crystal; space group; theory; result
EuSbO₂Br; Cmcm; ML-r2SCAN; hole mass (along c) 30 m_e
AgZnVO₄; I4̄; ML-r2SCAN; strongest infrared line's intensity 2858 km/mol